# Neural-network predictions for materials that may not exist (not simulated directly)

With ML-r2SCAN, we obtain for CaF4Ni in No. 140 a splitting between the top valence band and the next same-spin band of 0.002 eV.
Calculations on H18MnN4O10Pr10 in No. 12 with ML-r2SCAN+U+rVV10 yield a splitting between the top valence band and the next same-spin band of 0.210 eV.